A fitted model's guesses for possibly hypothetical materials

## La$_{2}$LiTiS$_{5}$ (Cmc2$_{1}$)
ML-r2SCAN results
lattice vibrational free energy at 298 K: -5 meV/atom

## In$_{2}$Fe$_{2}$GeS$_{6}$ (P6$_{3}$/mmc), neutral S vacancy ($\mathrm{V_{S}}$), S-rich
ML-r²SCAN+rVV10 results
total moment difference (final − initial): 0.0 Bohr magnetons